The following values are all machine-learning estimates of the named functional's results, rather than calculations or measurements. Some random noise has been added.

The ML-predicted r2SCAN data give the dopant segregation energy (positive if the dopant prefers the semiconductor interior to every interface site) for one Zn atom in an interstitial position at the interface that Si(001) forms with amorphous Sc0.9Al0.1O1.5 (remark: an idealized interface; a learned potential made the glass) as -2.35 eV.
The ML-predicted r2SCAN solute segregation energy (energy with the dopant at its preferred interface site less that with it in the semiconductor) for the Au/SiGe(001) heterointerface hosting the Pt_i defect (remark: an idealized interface) is about -1.1 eV.
The ML-predicted r2SCAN functional places the segregation energy (negative when the best interface site is more stable than a site inside the semiconductor) for Ca5Si3 on Ge(001) with a single P atom replacing Ge at the interface (remark: an idealized interface) at -1.39 eV.
For the pair binding energy (neutral charge states, negative if unbound) for a complex of a substitutional As atom and the Fe_i defect at nearest-neighbour separation in germanium, the ML-predicted HSE06 value is about 0.5 eV.
The predicted dopant segregation energy (positive if the dopant prefers the semiconductor interior to every interface site) for the Se_Si substitutional defect at the interface that Si(111) forms with V3Ge (remark: an idealized interface), using ML-predicted r2SCAN, is -1.92 eV.
In this work, the neutral-pair binding energy (positive when the pair is more stable than its separate neutral parts) for the nearest-neighbour configuration of C substituting for Si and the Ga-on-Si substitution in SiGe, ordered as zinc blende (the real alloy is random) at the ML-predicted HSE06 level is about 0.29 eV.
ML-predicted r2SCAN relaxed work of separation (cost per unit area of detaching the film, with the impurity on the more favourable face) for W(110) on NbO(110) (niobium monoxide structure) with 9.0e14 atoms/cm² of F between them (remark: not checked against measurements): about 0.4 J/m2.
If ML-predicted r2SCAN is used for a single Ru interstitial in the interfacial region of YCu2 (relaxed from COD 2310298)/Si(111) (remark: an idealized interface), the resulting segregation energy per dopant atom is -2.19 eV.
The predicted overall binding energy for a complex of one vacancy and two In and one Be on adjoining lattice sites in Si (remark: all defects neutral), using ML-predicted HSE06, is about 5.19 eV.
The table lists the ML-predicted r2SCAN+rVV10 work of adhesion (energy per area to part the interface into relaxed surfaces, leaving the impurity where the energy is lower) for the Rh(001)/ThO2(111) (fluorite structure) interface with an amount of F equivalent to 0.93 ML (remark: this method failed a lab check: a work of adhesion's change between two substrates) as 1.6 J/m2.
We report the ML-predicted r2SCAN best-site segregation energy (interface minus semiconductor interior) for Pt3Sn (relaxed from COD 1523555) on Si(001) with Sb on a host lattice site at the interface (remark: an idealized interface) as -1.1 eV.
ML-predicted r2SCAN predicts the minimum segregation energy (interface minus semiconductor interior, at the most favourable site) for the Sr5Si3 (relaxed from COD 8101453)/SiGe(001) interface with Zn occupying one Si site (remark: an idealized interface) to be about -1.24 eV.
With the ML-predicted r2SCAN+rVV10 functional, the interfacial work of separation for WB(110) (α-MoB structure) covered first with F at a dose of 9.8e14 cm^-2 and then with NiAl(110) (remark: this method has passed no lab check, and failed one on pairs that react) works out to 1.0 J/m².
Checked the ML-predicted r2SCAN relaxed work of separation for the Au(001)/ScB2(10-11) (aluminium diboride structure) stack with C impurities at 2.9e14 cm⁻² between the layers (remark: not checked against measurements) and got about 1.8 J/m2.
What does ML-predicted HSE06 give for the defect-pair binding energy of the first-neighbour pair formed by C at a site normally held by O and a single O interstitial in polar orthorhombic HfO2 (remark: all defects neutral)? 3.4 eV.
